Values estimated by a neural network (not simulated directly)

ML-r²SCAN run on Ca₄SrBa in P2/m, no. 10 finished: perceptual lightness L* = 85.9
ML-r²SCAN run on GaRh₅Ca₂ in Pbam, no. 55 finished: perceptual lightness L* = 82.4
ML-r²SCAN run on In₃CuSc₄ in P4/mmm, no. 123 finished: perceptual lightness L* = 75.3
ML-r²SCAN+rVV10 run on Sc6Si9Se14 in P-1 finished: perceptual lightness L* = 68.1
ML-r²SCAN run on V5CrRu6 in Cmmm finished: perceptual lightness L* = 82.7
ML-r²SCAN run on PdNi₉ScBa in C2/m, no. 12 finished: perceptual lightness L* = 81.6
ML-r²SCAN+rVV10 run on Y₈PLa₃Se₃ in R3̄m, no. 166 finished: perceptual lightness L* = 72.4
ML-r²SCAN run on AuNiRu₂ in I4̄m2, no. 119 finished: perceptual lightness L* = 88.6
ML-r²SCAN run on LaPtPd₂ in Fmmm, no. 69 finished: perceptual lightness L* = 77.8
ML-r²SCAN run on ZnRu₆Nb₅ in Cmmm, no. 65 finished: perceptual lightness L* = 80.7
ML-r²SCAN run on Pt₅Ti in Cmmm, no. 65 finished: perceptual lightness L* = 84.8
ML-r²SCAN run on Ag9Al2Sn in P4/mmm finished: perceptual lightness L* = 90.5
ML-r²SCAN run on Ni₂CuGa₄Sc₂La₃ in P1, no. 1 finished: perceptual lightness L* = 79.1
ML-r²SCAN run on La₂MgNi₃As₄Ir₁₂ in P4̄m2, no. 115 finished: perceptual lightness L* = 79.5
ML-r²SCAN run on Ir₄Zr₃Ge₄ in P2₁/m, no. 11 finished: perceptual lightness L* = 75.4
ML-r²SCAN run on Zn₄Ag₅Sr₂ in Fmmm, no. 69 finished: perceptual lightness L* = 88.1
ML-r²SCAN run on Sr2ZnSn3 in P63/mmc finished: perceptual lightness L* = 79.5
ML-r²SCAN run on VPt₈Ca₃ in R3m, no. 160 finished: perceptual lightness L* = 81.4
ML-r²SCAN run on Hf3Ti3Ga4Rh2 in P4/mmm finished: perceptual lightness L* = 78.4
ML-r²SCAN run on Al₂Pd₈Ni in Immm, no. 71 finished: perceptual lightness L* = 83.0
ML-r²SCAN run on Pd6Si2Co in P-62m finished: perceptual lightness L* = 79.7
ML-r²SCAN+rVV10 run on Sn₂InBiSe₄ in I4̄m2, no. 119 finished: perceptual lightness L* = 79.9
ML-r²SCAN run on PdNiV in Imm2, no. 44 finished: perceptual lightness L* = 84.0
ML-r²SCAN run on Zn₂Mg₁₅La₂ in R3̄m, no. 166 finished: perceptual lightness L* = 88.8
ML-r²SCAN run on Ir₂AgNiAl₄La₃ in P1, no. 1 finished: perceptual lightness L* = 77.7
ML-r²SCAN run on Sr2Al3Si2 in C2/m finished: perceptual lightness L* = 76.8
ML-r²SCAN run on PtNi₈ in Pbam, no. 55 finished: perceptual lightness L* = 86.6
ML-r²SCAN run on BeZn14Ga in Amm2 finished: perceptual lightness L* = 91.6
ML-r²SCAN run on IrRu₂ScC in P4/mmm, no. 123 finished: perceptual lightness L* = 76.5
ML-r²SCAN+rVV10 run on Sb₄SnYTe₂ in P2/m, no. 10 finished: perceptual lightness L* = 84.1
ML-r²SCAN run on Ti2Al3 in Fdd2 finished: perceptual lightness L* = 75.6
ML-r²SCAN run on Co₃ZrAs₂ in Cmmm, no. 65 finished: perceptual lightness L* = 76.2